Estimated by a model fitted to DFT

formula	method	remark	W_sep [J/m2]
Fe(110) coating on Al-terminated Nb2AlC(0001)	ML-r2SCAN+rVV10	this method has passed no lab check, and failed one on pairs that react	3.8
Sn(100)/PdSi(101) stack	ML-r2SCAN+rVV10	-	1.6
I4/mmm Hf3Te2(001) on Fm-3m BaF2(111)	ML-r2SCAN+rVV10	this method failed a lab check: work of separation	0.3
c-BN(110)/La2Sn2O7(100) stack	ML-r2SCAN+rVV10	-	1.6